Within ML-HSE06 on a learned potential's paths, Te migration by the interstitial mechanism in Mg7HgTe8 [F-43m] (path: the easiest) is found to have an E_mig of 0.39 eV.